Read every value below as a machine-learned estimate of what the stated method would give, not as a calculation or measurement. Some random noise has been added.

Estimated relaxed separation work (lower of the values for leaving the impurity on the film or on the substrate) for bismuth (0001) on tungsten trioxide (001) (monoclinic tungsten trioxide structure) with O at an areal density of 6.5 nm^-2 trapped beneath the film (remark: this method failed a lab check: a work of adhesion's change between two substrates) (estimated r²SCAN+rVV10): about 0.5 J m-2.
The relaxed work of separation (cost per unit area of detaching the film, with the impurity on the more favourable face) that estimated r²SCAN+rVV10 assigns to nickel (001) in contact with PtCoO2 (01-12) (delafossite structure) across an interface containing 6.5e14 atoms/cm² of H (remark: this method has passed no lab check, and failed one on pairs that react) is about 2.7 J m-2.
The work of separation after relaxation obtained with estimated r2SCAN for the iridium (111)/ruthenium dioxide (110) (rutile structure) interface after the addition of 1.4e15 N atoms per square centimetre (remark: not checked against measurements) is 0.0 J m-2.
We report the estimated r²SCAN+rVV10 relaxed work of separation for Ti-terminated Ti2AlN (0001) (211 MAX structure) covered first with 6.5 B atoms per square nanometre and then with niobium (110) (remark: this method has passed no lab check, and failed one on pairs that react) as 5.7 J m-2.
Estimated r2SCAN relaxed work of adhesion for sodium oxide (111) (antifluorite structure) coated with molybdenum (110), with 3.8 atoms of Cr per square nanometre at the boundary (remark: not checked against measurements): 1.46 J m-2.
According to estimated r²SCAN+rVV10, the relaxed work of adhesion for the nickel monoaluminide (110)/rhenium diboride (10-10) (rhenium diboride structure) interface after the addition of 3.5e14 C atoms per square centimetre (remark: this method has passed no lab check, and failed one on pairs that react) equals 3.53 J m-2.
With estimated r2SCAN, the relaxed film-substrate work of separation for the ruthenium aluminide (110)/lanthanum scandate (001) (orthorhombic perovskite structure) junction incorporating an amount of N equivalent to 0.62 ML (remark: not checked against measurements) is about 1.61 J m-2.
In the case of a layer of tin (100) on a substrate of W-terminated ditungsten boride (001) (CuAl2 structure) with 7.6 N atoms per square nanometre sandwiched between them (remark: this method has passed no lab check, and failed one on pairs that react), the relaxed work of separation from estimated r²SCAN+rVV10 is 1.20 J m-2.
What does estimated r2SCAN give for the work of separation of the hafnium (0001)/zirconia (210) (polar orthorhombic hafnia structure) interface with N at a coverage of 1.25 ML (remark: not checked against measurements)? 1.9 J m-2.
In the estimated r2SCAN description of the tantalum (110)/indium oxide (110) (bixbyite structure) boundary decorated with 1 ML of B (remark: not checked against measurements), the relaxed separation work is 1.86 J m-2.
This section concerns the gold (111)/tantalum disilicide (11-21) (C40 structure) junction incorporating Ti at a coverage of 0.75 ML (remark: not checked against measurements), whose work of adhesion (energy per area to part the interface into relaxed surfaces, leaving the impurity where the energy is lower) in estimated r2SCAN is 3.6 J m-2.
For strontium (111) on divanadium carbide (111) (ζ-Fe2N structure) with 5.2 atoms of Mg per square nanometre where the two meet (remark: this method has passed no lab check, and failed one on pairs that react), the work of separation (relaxed separated slabs minus the joined interface, per unit area, with the impurity on its preferred side) at the estimated r²SCAN+rVV10 level of theory is 1.5 J m-2.
The estimated r2SCAN prediction for the relaxed work of separation (cost per unit area of detaching the film, with the impurity on the more favourable face) of the nickel (001)-on-gallium oxide (010) (β-gallia structure) interface carrying O at an areal density of 11.6 nm^-2 (remark: not checked against measurements) is about 1.3 J m-2.
For a system consisting of the interface between bismuth (0001) and Al-terminated vanadium aluminum carbide (0001) (211 MAX structure) containing 1.57 ML of B (remark: not checked against measurements), the estimated r2SCAN relaxed work of separation (impurity left on the energetically preferred surface) is 0.2 J m-2.
We report the estimated r2SCAN work of separation after relaxation for the interface between lead (001) and Si-terminated trimolybdenum silicide (110) (A15 structure) containing 2.5 S atoms per square nanometre (remark: not checked against measurements) as 0.55 J m-2.
According to estimated r2SCAN, the work of separation (relaxed separated slabs minus the joined interface, per unit area, with the impurity on its preferred side) for bismuth (0001) bonded to lanthanum oxide (0001) (A-type sesquioxide structure) with H at an areal density of 11.6 nm^-2 in between (remark: not checked against measurements) equals about 0.02 J m-2.
